Surrogate-model predictions

## monoclinic HfO2, V_O defect with the Be interstitial as its nearest neighbour
surrogate HSE06 results
remark: shallow levels aren't counted
(-1/-2) level measured from the valence band maximum: 5.34 eV